Estimated by a model fitted to DFT

Compound & Symmetry & System & Functional & Remark & Result \\
\hline
monoclinic ZrO2 & - & Ag on Zr's site next to Sn on Zr's site & ML-predicted HSE06 & shallow levels aren't counted & E(-3/-5) − E_VBM 4.64 eV \\
α-Al2O3 & R-3c & iron on the aluminum site paired with lithium on the aluminum site & ML-predicted HSE06 & - & binding energy of the +2 complex 0.37 eV \\